Neural-network predictions for materials that may not exist (not calculations):

## NdCoSi3 (space group I4mm)
ML-r2SCAN meta-GGA results
remark: without LO-TO splitting
highest-frequency Γ mode without LO–TO splitting: 384 cm⁻¹

## Na12Cr3B2W6O30 (space group P1)
ML-r2SCAN+U results
remark: without LO-TO splitting
highest-frequency Γ mode without LO–TO splitting: 1111 cm⁻¹

## Mn3SiO8 (space group P-3m1)
ML-PBEsol+U results
remark: without LO-TO splitting
highest-frequency Γ mode without LO–TO splitting: 800 cm⁻¹

## Sr2AuScO6 (strontium gold scandium oxide) (space group Fm-3m)
ML-HSE06 hybrid DFT results
remark: without LO-TO splitting
highest-frequency Γ mode without LO–TO splitting: 808 cm⁻¹